Approximate values from a learned model for possibly hypothetical materials (not simulated directly).

Formula  Symmetry  Functional  Hole mass [mₑ]
AgCd3InS5  P1  ML-r2SCAN+rVV10  1.15